ML estimates (not calculations).

FrTa3Sn2P4O20 in C2/c, #15 by ML-r²SCAN → static k value 18.9
Au2SeS4 in P21/m, #11 by ML-HSE06+D3 → static k value 9.5
HfGe3O8 in P2, #3 by ML-HSE06 → static k value 14.6
Fe(SeO4)F in P-1 by ML-r2SCAN+U and HSE06 → static k value 9.3
Sc5Mo5Cl3O20F2 in Imma, #74 by ML-r²SCAN → static k value 11.0
Cs2Sr6HfMg6Se15 in P21/c, #14 by ML-r²SCAN → static k value 12.7
NH4BePO4 (ammonium beryllium phosphate) in Pna21, #33 by ML-r²SCAN → static k value 5.99
KSnP in P63mc, #186 by ML-r2SCAN and r2SCAN+rVV10 → static k value 10.6
C15H12Br2O3 in P-1, #2 by ML-r²SCAN → static k value 4.06
Hf5Mo2W3O20 in P2/c by ML-r2SCAN, with HSE06's ε∞ → static k value 19.8
In2S5 in I4/m, #87 by ML-r2SCAN and r2SCAN+rVV10 → static k value 17.2
quadruple perovskite calcium copper titanate by ML-r2SCAN and HSE06 → static k value 146